Estimates for ideal, clean interfaces

| crystal | theory | remark | work of separation [J/m²] |
|---|---|---|---|
| Fm-3m Au(100) on Cmc21 K2S3(010) | estimated r2SCAN+rVV10 | this method failed a lab check: work of separation | 0.76 |
| CuAlSe2(101) grown on t-HfO2(101) | estimated r2SCAN+rVV10 | - | 0.9 |
| Hf-terminated SrHfO3(101) with a Hf(0001) overlayer | estimated r2SCAN+rVV10 | this method failed a lab check: a work of adhesion's change between two substrates | 1.98 |
| HfN(100) grown on PdSb2(111) | estimated r2SCAN+rVV10 | - | 2 |
| CrB(010) grown on AgInO2(01-12) | estimated r2SCAN+rVV10 | this method failed a lab check: work of separation | 2.29 |
| Ag(100) grown on TiSi2(111) (Fddd) | estimated r2SCAN+rVV10 | - | 1.8 |
| Mo3Ga(110) grown on Pt3Ge(112) | estimated r2SCAN+rVV10 | - | 4.8 |
| Pm-3m ScPd3(111) on Pm-3m VTc(111) | estimated r2SCAN+rVV10 | - | 3.59 |
| ZnGa2Se4(100) grown on CdP2(110) | estimated r2SCAN+rVV10 | - | 0.27 |
| Pt(111) grown on SrTiN2(001) | estimated r2SCAN+rVV10 | this method failed a lab check: work of separation | 1.54 |
| Cu(100) grown on Cu2CdSnS4(001) | estimated r2SCAN+rVV10 | this method failed a lab check: work of separation | 1.62 |
| V3Si(100) grown on Pt(110) | estimated r2SCAN+rVV10 | - | 5.94 |